ML estimates (not first-principles results)

Sc₄MnZn₃ (P4/mmm, no. 123) / ML-DFT (r2SCAN) / plasma frequency ωp: 3.79 eV
ZnSc6N4 (I4/mmm) / ML-DFT (r2SCAN) / plasma frequency ωp: 2.88 eV
Sn₂WF₈ (C2/m, no. 12), (001) surface plane, from the bulk band edges / ML-r2SCAN+U / ionization energy: 6.24 eV
Ca₂HfSbO₆ (P2₁/c, no. 14) / ML-r2SCAN+U (remark: without LO-TO splitting) / ω_max(Γ): 725 1/cm